# Neural-network predictions for known or invented materials

ML-r2SCAN predicts that Bi2IInO4 [#123] (at 300 K) has an isotopically pure lattice thermal conductivity of 5 W/(m K).
ML-r2SCAN gives Ge(110) covered by Er5Si3 an interface energy of -0.6 J/m².
ML-HSE06 on a learned potential's paths predicts that interstitial barium (Ba_{i}) diffusion in BaCl8H2Zr [#2] (ion charge: 1, path: the easiest) has a migration barrier of 1.1 eV.
ML-r2SCAN+rVV10 with HSE06 band edges gives a hydrogen interstitial defect in Ba3Ge2S2 [#13] (remark: further charges may be stable) a transition level above valence band (+1/0) of 0.5 eV.
ML-r2SCAN with HSE06 band edges gives interstitial Br in Bi10Mo3O24 [C2] (in the growth that favours it most) (remark: further charges may be stable) a formation energy with Fermi level in mid gap of 2.3 eV.
ML-r2SCAN gives RhSnY2 [#11] an estimated band gap of 0.0 eV.
ML-r2SCAN with hybrid band edges gives amorphous Sc0.7Hf0.3O1.65 on InAs (remark: a learned potential made the glass; this method failed a lab check) an electron barrier of 3.4 eV.
ML-r2SCAN+rVV10 predicts that Ba3CdGa3In5Se16 [#18] (remark: without LO-TO splitting) has a highest zone-center phonon of 286 cm⁻¹.